Estimates, from a fitted model

ML-estimated energy gap [eV]:
Ca2NiSbO6 (P21/c) 2.28
Ge2Sb2Te2O3 1.05
CsGeTaS5 1.86
KTaSe2O7 4.52
Sr3PbO5 2.33
Cs1.4Rb0.6NaFeCl6 2.23
Sr2NiWSe6 0.68
Cs1.5K0.5Te 3.15
ErSrClO2 (Cmcm) 5.60
Ca0.6Ba0.4Zn2P2 1.11
NaInTe3O8 4.01
Ba2CdTe0.41S0.59O6 3.90
Nb0.84Ti0.16S3 1.04
FeO0.6S2.4Y 1.05
InAs0.43Sb0.57 (F-43m) 0.12
Ti2S2O7 2.93
CsFe0.26Te0.74I3 1.22
Tm0.12Fe2.88O4 1.25
BeGeP2 1.83
RbLuI3 1.62
Sr2Gd0.98Er0.02NbO6 3.99
C9CuAg3Br6O4 2.38
Rb2NaScCl6 5.43
Ni2YTaO6 3.08